Estimates from a network trained on simulations for real and hypothetical materials (not first-principles results).

Within ML-r²SCAN, monoclinic La-Ir-Al compound LaIr2Al3 (113) (C2/m, no. 12) is found to have a *NH2 adsorption energy ΔE from r2SCAN of -1.14 eV. Within ML-r²SCAN, the (120) surface of HfTiSn2 (Pmn21) is found to have a hydrogen adsorption energy calculated with the r²SCAN functional of -0.54 eV.